Predictions of a model fitted to DFT for materials that may not exist:

Compound & Symmetry & Case & Method & Remark & Result \\
\hline
Li4MoO5 & P-1 & Li-site Mg (Mg_Li) & ML-HSE06 hybrid DFT & further charges may be stable & transition level above valence band (+1/0) 3.42 eV \\
1L Sb2Te3 in contact with MoSi2(110) & - & - & ML-r2SCAN+rVV10 with HSE06 band edges & this method failed a lab check & electron barrier -0.24 eV \\
Ti3Rh5 on GaN(000-1) & - & - & ML-r2SCAN meta-GGA & - & interface energy 1.68 J/m² \\
TiLaN2 & R-3m & (10-14) surface & ML-r2SCAN meta-GGA & - & adsorption energy of F by r2SCAN -2.48 eV \\